| Compound | Space group | Method | Density [g/cm³] |
|---|---|---|---|
| K3Sr2PaO6 | #12 | ML-r²SCAN | 4.82 |
| Tb3Ir2Ge3 | Cmcm | ML-r²SCAN | 11.1 |
| CaGa4Al | #191 | ML-r²SCAN | 4.92 |
| YPtBe2 | #225 | ML-r2SCAN+rVV10 | 8.38 |
| Rb2Ca3Ce2Mg3Te11 | Cmc21 | ML-r2SCAN+rVV10 | 4.54 |
| GeScO3 | R3c | ML-r2SCAN+rVV10 | 4.49 |
| BaMn3Al3Zn11Rh18 | #65 | ML-r²SCAN | 9.7 |
| Sc5Ni2Bi | #123 | ML-r²SCAN | 5.57 |
| Mn2MgSnS4 | #2 | ML-HSE06 | 3.80 |
| PtAu2ZrO5 | #31 | ML-r²SCAN | 10.4 |
| La3Sc2In14Ir3 | #12 | ML-r²SCAN | 8.50 |
| RbHS3 | #4 | ML-r2SCAN+rVV10 | 2.48 |
| Gd2Cr3O12 | #70 | ML-r²SCAN | 4.50 |
| C15H16MgO2 | #4 | ML-r2SCAN+rVV10 | 1.34 |
| Ba5As2Te | #62 | ML-r2SCAN+rVV10 | 5.15 |
| Ag4SbAs3Se8 | #12 | ML-r2SCAN+rVV10 | 6.54 |
| Sc2RuZn3 | P63/mmc | ML-r²SCAN | 6.65 |
| Na9Li3Fe6(VO4)8 | #146 | ML-r2SCAN+U | 3.64 |
| Sn2B2O5 | #57 | ML-r²SCAN | 4.50 |
| BaLaBMoO6 | P-1 | ML-r2SCAN+U | 5.90 |
| Na7AgPd4Te8 | Cm | ML-r2SCAN+rVV10 | 5.57 |
| Pb2MgPuO6 | C2/m | ML-r²SCAN | 9.2 |
| BaSrS2O8 | #148 | ML-r²SCAN | 4.05 |
| Rb2Y9Sc9O24 | P-31m | ML-r2SCAN+rVV10 | 4.58 |